PbCuCrS3 [Pnma], S vacancy, in the growth that favours it most | ML-r2SCAN with HSE06 band edges (remark: further charges may be stable) | energy of defect formation with the Fermi level at the gap centre: 1.64 eV
Ga2AgP [I-42d], interstitial Ga | an ML model of the study of a defect (r2SCAN+rVV10, against HSE06's band edges) (remark: further charges may be stable) | energy of formation of the defect with the Fermi energy at the gap centre, in the growth limit that favours it: 2.19 eV
NaBeAs [P4/nmm, tetragonal], native Be interstitial (Be_i), in the growth regime where the defect forms most readily | ML-r2SCAN with HSE06 band edges (remark: further charges may be stable) | energy of defect formation with the Fermi level at the gap centre: 3.20 eV
C16H15NO2 [P-1, triclinic], Br on the O site (Br_O), in the growth regime where the defect forms most readily | ML-r2SCAN with HSE06 band edges (remark: further charges may be stable) | energy of defect formation with the Fermi level at the gap centre: 1.94 eV
MoO(P2O7) [C2/m, monoclinic], F on the O site (F_O), in the growth regime where the defect forms most readily | ML-r2SCAN+rVV10 with HSE06 band edges (remark: further charges may be stable) | energy of defect formation with the Fermi level at the gap centre: -0.75 eV
YVO4 (yttrium orthovanadate) [I41/a, tetragonal], Mo on the vanadium site (Mo_V) | an ML model of the study of a defect (r2SCAN, against HSE06's band edges) (remark: further charges may be stable) | energy of formation of the defect with the Fermi energy at the gap centre, in the growth limit that favours it: -1.33 eV
SrBe7Nb4Se4O14 [Pna21], Be on Sr's site, in the growth that favours it most | ML-r2SCAN with HSE06 band edges (remark: further charges may be stable) | energy of defect formation with the Fermi level at the gap centre: 2.36 eV
SrTe (strontium telluride) [Fm-3m, cubic], N on the Te site (N_Te), in the growth regime where the defect forms most readily | ML-r2SCAN+rVV10 with HSE06 band edges (remark: further charges may be stable) | energy of defect formation with the Fermi level at the gap centre: 2.19 eV
La4Al2O9 [P21/c, monoclinic], interstitial H atom (H_i), in the growth regime where the defect forms most readily | ML-r2SCAN with HSE06 band edges (remark: further charges may be stable) | energy of defect formation with the Fermi level at the gap centre: 0.64 eV
Mg2ZnSeTe2 [Cmc21, orthorhombic], Te vacancy (V_Te), in the growth regime where the defect forms most readily | ML-r2SCAN with HSE06 band edges (remark: further charges may be stable) | energy of defect formation with the Fermi level at the gap centre: 2.48 eV
AgInSe2 [P-4m2], interstitial Se, in the growth that favours it most | ML-r2SCAN+rVV10 with HSE06 band edges (remark: further charges may be stable) | energy of defect formation with the Fermi level at the gap centre: 1.30 eV
barium tungstate-II, interstitial H atom (H_i), in the growth regime where the defect forms most readily | ML-r2SCAN with HSE06 band edges (remark: further charges may be stable) | energy of defect formation with the Fermi level at the gap centre: 0.17 eV
Mg2PN3 [Cmc21, orthorhombic], vanadium on the P site | an ML model of the study of a defect (r2SCAN, against HSE06's band edges) (remark: further charges may be stable) | energy of formation of the defect with the Fermi energy at the gap centre, in the growth limit that favours it: 1.03 eV
Sc4TiV3O15 [Cm, monoclinic], O vacancy (Vac_O), in the growth regime where the defect forms most readily | ML-r2SCAN with HSE06 band edges (remark: further charges may be stable) | energy of defect formation with the Fermi level at the gap centre: 1.17 eV
Ga2AlN3 [Imm2], Ti on Ga's site, in the growth that favours it most | ML-r2SCAN with HSE06 band edges (remark: further charges may be stable) | energy of defect formation with the Fermi level at the gap centre: 0.69 eV
PbO [P4/nmm], N on O's site, in the growth that favours it most | ML-r2SCAN+rVV10 with HSE06 band edges (remark: further charges may be stable) | energy of defect formation with the Fermi level at the gap centre: 2.61 eV